Rough figures, taken from calculations and perturbed at random

| Formula | System | Theory | Remark | Migration barrier (in all three dimensions) [eV] |
|---|---|---|---|---|
| Pt (platinum) | migration of the Co_{Pt}–V_{Pt} pair | approximate DFT (r2SCAN) | In r2SCAN the guest polarises the host, so that the supercell has 24 Bohr magnetons at the lowest form, and 20 at the saddle; The program warned of saddle_point at the lowest form or on the highest hop, so an electronic state may not be the lowest | 1.33 |